RuGa₂(111)/Mo₂N(001) interface by ML-r2SCAN+rVV10 → d_min (film–substrate) 2.21 Å
Ba₂Pt₃Ga₅ [P-4m2, #115] by ML-DFT-r2SCAN → optical dielectric constant (imaginary part, 633 nm) 17.1
CuAlHO [P3, #143] by ML-r2SCAN+rVV10 → crystal binding energy relative to isolated atoms 4.56 eV per atom
UPI [P4/nmm, #129] by ML-r2SCAN+rVV10 → Im ε_inter at ħω = 2 eV 4.61